- P63/mmc Pm(0001) on P-4m2 InGaSb2(100) [zincblende (110)]: ML-r2SCAN+rVV10 (remark: this method failed a lab check) work of separation per unit area 2.03 J/m^2
- tantalum-aluminum-antimony glass (49 at.% Ta, 26 at.% Al and 25 at.% Sb): ML-r2SCAN+rVV10 (remark: a learned potential made the glass) energy of formation -0.02 eV/atom
- Ba3MgTa2O9 in P-3m1, N on O's site: ML-r2SCAN with HSE06 band edges (remark: further charges may be stable) (0/-1) level relative to the valence band maximum 1.84 eV
- triclinic Bi23AlGe2O40 in P1, (01-2) slab, from the bulk band edges: ML-hybrid DFT (HSE06) ionization energy 6.04 eV
- monoclinic InGa2Te3 in C2/m, chlorine replacing tellurium, under the most favorable growth conditions for the defect: ML-r2SCAN+rVV10 with HSE06 band edges (remark: further charges may be stable) defect formation enthalpy with the Fermi energy at midgap 1.00 eV
- amorphous Ta-Si-Nb-O (cation ratio Ta:Si:Nb = 68:19:13): ML-r2SCAN+rVV10 (remark: a learned potential made the glass) energy of formation -2.99 eV/atom
- NiFe3O5F in P21: ML-r2SCAN+U bulk modulus B 183 GPa
- Fe (110)/C (110) (diamond type): ML-r2SCAN+rVV10 with HSE06 band edges n-SBH 4.03 eV
- Cd3CuO2(O2)2 in P21/c, (100) surface: ML-r2SCAN+U+rVV10 ionization energy 6.02 eV
- trigonal CsAsTeO6 in P312: ML-r2SCANh high-frequency dielectric constant 2.84
- tetragonal Ba2Mg6B6O17 in P-421m: ML-DFT (r2SCAN) static k value 7.9
- triclinic ZnGaPd2Au3 in P1: ML-DFT (r2SCAN) shear modulus G 30.3 GPa
- orthorhombic Ca2Mg2VPt in Cmcm: ML-DFT (r2SCAN) ΔE_f -0.36 eV/atom
- orthorhombic GaCo6Ni6Te3 in Cmmm: ML-DFT (r2SCAN) α_V/3 at 300 K 15.3 ×10⁻⁶ K⁻¹
- amorphous In81Mg13B6 oxide: ML-r2SCAN+rVV10 (remark: a learned potential made the glass) gravimetric density 6.35 g/cm3
- ScZn12 on AlP(001): ML-r2SCAN with HSE06 band edges (remark: this method failed a lab check) n-SBH 0.46 eV
- Ti3Nb9C8N4 in I4/mmm, (001) surface: ML-DFT (r2SCAN) surface energy 1.36 J/m^2
- hexagonal carbon (C) in P63/mmc, isolated Sn solute atom: ML-r2SCAN+rVV10 heat of solution with respect to the pure elemental solute 7.28 eV
- I-43d Cu15Si4(100) on C2/c MgGeO3(110): ML-r2SCAN+rVV10 with HSE06 band edges (remark: this method failed a lab check) n-SBH 0.50 eV
- trigonal InYTa6Br18 in P-31c: ML-r2SCAN+rVV10 hole effective mass m_p* 4.0 m_e
- nickel-zirconium-silicon glass (70 at.% Ni, 16 at.% Zr and 14 at.% Si): ML-DFT (r2SCAN) (remark: a learned potential made the glass) energy of formation -0.39 eV/atom
- MgBr2 bilayer: ML-r2SCAN+rVV10 (remark: this method failed a lab check) separation energy per unit area 0.175 J/m^2
- orthorhombic ordered Ba0.5Ca0.5O in Pnma, manganese replacing barium: ML-hybrid DFT (HSE06) (remark: further charges may be stable) (+1/0) level relative to the valence band maximum 1.59 eV
- orthorhombic K2PtP in Cmcm: ML-DFT (r2SCAN) ΔE_f -0.57 eV/atom